Machine-learning estimates, not calculations

formula	symmetry	system	method	result
4H-SiC	-	Au_C-Sc_Si pair	ML-HSE06	fixed-charge binding energy (q = -1) 0.93 eV
α-Al2O3	-	first-neighbour pair formed by H at an interstitial site and the O-on-Al substitution	surrogate HSE06	association energy for O_Al(0) + H_i(+1) → O_Al–H_i(+1) 1.35 eV
molybdenite (MoS2)	P63/mmc	one N atom in place of a host S atom next to Na at an interstitial site	ML-predicted HSE06	E_B (neutral) 1.88 eV
ferroelectric orthorhombic HfO2	-	Lu atom occupying a Hf site paired with Lu replacing a Hf atom	ML-HSE06	binding energy (positive if they attract) (Lu_Hf(0) + Lu_Hf(0) → Lu_Hf–Lu_Hf(0)) 0.73 eV
beta-Ga2O3	C2/m	Re on Ga's site next to Zr on Ga's site	estimated HSE06	binding energy for Re_Ga(+1) + Zr_Ga(+1) → Re_Ga–Zr_Ga(+2) -0.28 eV
hexagonal La2O3	P-3m1	complex of the O vacancy and an extra, interstitial Cr atom	surrogate HSE06	binding energy associated with v_O(+2) + Cr_i(+4) → v_O–Cr_i(+6) -0.69 eV
bixbyite In2O3	-	first-neighbour pair formed by Zr occupying one In site and one B atom in place of a host In atom	ML-predicted HSE06	binding energy when E_F lies at the host's own trapped hole's level -0.03 eV
rock-salt MgO	-	F interstitial next to P on the Mg sublattice	ML-estimated HSE06	binding energy with the Fermi level at mid-gap 1.33 eV
anatase TiO2	-	complex of a Sb_Ti substitution and an O atom at an interstitial site	surrogate HSE06	complex binding energy, Sb_Ti(+1) + O_i(+2) → Sb_Ti–O_i(+3) -0.24 eV
tungstenite (WS2)	P63/mmc	nearest-neighbour pair of Br substituting for S and Hf substituting for W	surrogate HSE06	binding energy of the -1 complex 1.2 eV
wurtzite GaN	-	Hf_Ga-K_Ga pair	ML-HSE06	Fermi-level-dependent binding energy at mid-gap 1 eV
ceria (CeO2)	Fm-3m	first-neighbour pair formed by substitutional Li on the Ce site and Lu on the Ce sublattice	ML-predicted HSE06	binding energy of the -2 complex 0.45 eV
litharge-type SnO	-	Si_Sn-V_Sn pair	ML-HSE06	binding energy (positive if they attract) (Fermi level at the conduction band's bottom) 0.19 eV
cubic diamond (C)	-	complex of P on the C sublattice and the Sb-on-C substitution at nearest-neighbour separation	surrogate HSE06	pair binding energy for a Fermi level at mid-gap -3.35 eV
α-quartz SiO2	-	Be on Si's site next to Ge on Si's site	estimated HSE06	binding energy with the Fermi level at mid-gap 0.14 eV
C-type Y2O3	-	Be on Y's site next to a vacancy of Y	ML-estimated HSE06	binding energy (positive if they attract) (between neutral defects) 1.45 eV